Machine-learning estimates for materials that may not exist (not first-principles results):

When amorphous Ge44V43Al13 oxynitride with 38% N is calculated with an ML model of a learned potential, the dens. is 4.05 g/cm³.
When amorphous Ta54La33Si13 oxide is calculated with an ML model of a learned potential, the dens. is 6.09 g/cm³.
When amorphous 72.9SiO2-22.9MgO-4.2Y2O3 (mol%) is calculated with an ML model of a learned potential, the dens. is 2.59 g/cm³.
We ran an ML model of a learned potential on amorphous Ge33Se67 and found that its dens. is 3.93 g/cm³.
When amorphous 48.6SiO2-35.8MgO-15.6Ta2O5 (mol%) is calculated with an ML model of a learned potential, the dens. is 4.19 g/cm³.
When a-Se8S92 is calculated with an ML model of a learned potential, the dens. is 2.16 g/cm³.
We ran an ML model of a learned potential on amorphous Y71Sr21Si8 oxide and found that its dens. is 4.64 g/cm³.
We ran an ML model of a learned potential on amorphous Cd92Al8 oxide and found that its dens. is 4.53 g/cm³.
We ran an ML model of a learned potential on amorphous 75.3SiO2-17.6Al2O3-7.1SrO (mol%) and found that its dens. is 2.47 g/cm³.
We ran an ML model of a learned potential on a-Ga40Si15Se38S7 and found that its dens. is 4.19 g/cm³.
We ran an ML model of a learned potential on a-Si0.46Al0.45Sc0.09O1.579N0.101 and found that its dens. is 2.66 g/cm³.
We ran an ML model of a learned potential on a-Si0.87Ta0.13O1.142N0.615 and found that its dens. is 3.37 g/cm³.
We ran an ML model of a learned potential on amorphous Si53Sr32Al15 oxynitride with 40% N and found that its dens. is 3.41 g/cm³.
When a-Si0.59Al0.34Ta0.07O1.032N0.556 is calculated with an ML model of a learned potential, the dens. is 3.21 g/cm³.
When a-Si0.54Ta0.46O1.258N0.648 is calculated with an ML model of a learned potential, the dens. is 5.07 g/cm³.
When a-Si0.84Ta0.16O1.84N0.16 is calculated with an ML model of a learned potential, the dens. is 3.09 g/cm³.
When amorphous 86.8SiO2-9.9Al2O3-3.3TiO2 (mol%) is calculated with an ML model of a learned potential, the dens. is 2.24 g/cm³.
When a-AlSiYON (16.8 at.% Al, 15.2 at.% Si, 8 at.% Y, 45 at.% O and 15 at.% N) is calculated with an ML model of a learned potential, the dens. is 3.37 g/cm³.
When a-Si19Ge13As68 is calculated with an ML model of a learned potential, the dens. is 4.24 g/cm³.
We ran an ML model of a learned potential on a-Ge0.61Mg0.39O1.447N0.109 and found that its dens. is 3.53 g/cm³.
We ran an ML model of a learned potential on a-Al10As8Se82 and found that its dens. is 4.02 g/cm³.
When amorphous Ge6Si9Te58Se27 is calculated with an ML model of a learned potential, the dens. is 4.82 g/cm³.
When a-Ge16Ga5S67Se12 is calculated with an ML model of a learned potential, the dens. is 2.62 g/cm³.
We ran an ML model of a learned potential on amorphous 43.9Al2O3-36SiO2-20.1MgO (mol%) and found that its dens. is 2.72 g/cm³.
We ran an ML model of a learned potential on a-Si15Ga18Se67 and found that its dens. is 3.84 g/cm³.
We ran an ML model of a learned potential on a-Si0.51Ti0.32Sc0.17O0.958N0.638 and found that its dens. is 3.37 g/cm³.
We ran an ML model of a learned potential on a-As54Te33Se13 and found that its dens. is 5.00 g/cm³.
We ran an ML model of a learned potential on a-Al0.54Si0.46O1.301N0.286 and found that its dens. is 2.71 g/cm³.
We ran an ML model of a learned potential on amorphous 50.6SiO2-34.5MgO-8.6Ta2O5-6.3Y2O3 (mol%) and found that its dens. is 3.87 g/cm³.
When a-As65S35 is calculated with an ML model of a learned potential, the dens. is 3.62 g/cm³.
When amorphous Si93Sc7 oxynitride with 40% N is calculated with an ML model of a learned potential, the dens. is 2.70 g/cm³.
We ran an ML model of a learned potential on amorphous Si8Ge15Te77 and found that its dens. is 5.14 g/cm³.